Surrogate-model predictions

formula & theory & remark & work of separation [J/m²] \\
\hline
R-3m NaTlO2(10-14) on Fm-3m K2SnCl6(110) & ML-r2SCAN+rVV10 & - & 0.2 \\
SrPd2 (111)/LaMg (100) & ML-r2SCAN+rVV10 & - & 1.9 \\
Li (110)/Mo3Ge (110) & ML-r2SCAN+rVV10 & - & 2.5 \\
TiO2 (101) [I4_1/amd]/CuBS2 (101) & ML-r2SCAN+rVV10 & - & 0.8 \\
Ta2Ni (110)/Ag (110) & ML-r2SCAN+rVV10 & - & 3.4 \\
Pb (001) deposited on anti-CdI2-type Nb2C (0001) & ML-r2SCAN+rVV10 & this method has passed no lab check, and failed one on pairs that react & 2.6 \\
Cr3C2 (001)/Er2O2Se (0001) & ML-r2SCAN+rVV10 & this method failed a lab check: work of separation & 2 \\
P-6m2 MoC(10-10) on I4/mmm VNi3(112) & ML-r2SCAN+rVV10 & - & 5.5 \\
Pd (100)/MgCu2 (100) & ML-r2SCAN+rVV10 & - & 3.6 \\
TaN (11-20) [P-6m2]/Al (110) & ML-r2SCAN+rVV10 & - & 3.5 \\
I-42d CuAlS2(101) on Fm-3m SrO(100) & ML-r2SCAN+rVV10 & - & 0.6 \\
Mo2N (001)/Au (110) & ML-r2SCAN+rVV10 & - & 2.8 \\
Pnma IrSi(101) on Pmmn Cu3Sn(100) & ML-r2SCAN+rVV10 & - & 2.5 \\
Y2C (0001)/ZrS2 (0001) & ML-r2SCAN+rVV10 & this method failed a lab check: work of separation & 3.1 \\
I41md TaAs(103) on I4/mcm W5Si3(100) & ML-r2SCAN+rVV10 & - & 2.3 \\
LaCu2 (10-11)/Bi2Se3 (0001) & ML-r2SCAN+rVV10 & this method failed a lab check: work of separation & 1.4 \\
I4/mmm Gd2BiO2(101) on P-6m2 MoP(10-10) & ML-r2SCAN+rVV10 & - & 1.3 \\
R32 Ni3Se2(11-20) on R3m NiS(11-20) & ML-r2SCAN+rVV10 & - & 2.1 \\
Fm-3m Al(111) on Fm-3m Be2C(111) & ML-r2SCAN+rVV10 & this method failed a lab check: work of separation & 0.9 \\
ScB2 (11-20)/Cd (0001) & ML-r2SCAN+rVV10 & - & 1.9 \\
Fd-3m Bi2Ir2O7(110) on F-43m InAs(110) & ML-r2SCAN+rVV10 & this method failed a lab check: work of separation & 1.1 \\
TiTc (100)/NbO (100) & ML-r2SCAN+rVV10 & - & 6.7 \\
Fd-3m LaNi2(110) on P63/mmc Zr(10-10) & ML-r2SCAN+rVV10 & - & 3.1 \\
PtGe2 (010)/Hf2S (10-12) & ML-r2SCAN+rVV10 & - & 3.1 \\